Estimates, from a fitted model

ML-estimated compression modulus [GPa]:
W2P3 220
H2O2Sr 32
CoI3 14
Cl3FeO9 23
Fe3GeMnSe7 47
ZnS0.04Se0.96 65
Si2Cu 110
F4LaLi 77